Estimates, from a fitted model

For each compound: ML-estimated a-axis lattice constant [Angstrom]; ML-estimated total thermal conductivity [W/m·K]; ML-estimated bulk modulus B [GPa]
tetragonal Cs$_{3.5}$Tl$_{0.5}$BiSbCl$_{12}$ (No. 141): 10.7 0.321 12.7
cubic Nd$_{0.7}$Pr$_{1.3}$ScNbO$_7$ (No. 227): 9.2 0.97 144
CsRb2HoCl6 (P4/nbm, tetragonal): 10.3 0.72 16.3
cubic Hg$_6$Au$_4$SnCl$_6$ (No. 198): 10.0 0.415 33.5
tetragonal Li$_8$SN$_2$ (No. 109): 5.93 2.92 51
Pt0.5Co0.5Ge (P213): 4.92 5.6 172
hexagonal Cd$_5$Ag$_6$ (No. 193): 5.62 111 79
trigonal LiTiCdCl$_6$ (No. 150): 6.8 1.01 23.3
Lu0.33Gd0.67VO4 (I41/amd): 7.2 7.0 129
cubic As$_4$Se$_9$ (No. 206): 8.5 1.43 14.6
hexagonal BaFeAlO$_4$ (No. 173): 5.98 3.17 87
tetragonal CeCuBi$_2$ (No. 129): 4.45 10.6 62
CsKS (P4/nmm): 5.13 0.88 18.6
cubic Ho$_4$IrPb (No. 216): 10.7 2.39 71
hexagonal Eu$_2$Ge$_3$Pd (No. 191): 6.8 6.1 65
tetragonal Ba$_{0.25}$K$_{0.75}$Fe$_2$As$_2$ (No. 139): 3.91 2.67 49.7